Surrogate-model predictions

hafnium dioxide (HfO2) (space group Pca2_1), Mo replacing Hf next to interstitial vanadium / ML-estimated HSE06 (remark: shallow levels aren't counted) / acceptor level (-/0) above Ev: 4.33 eV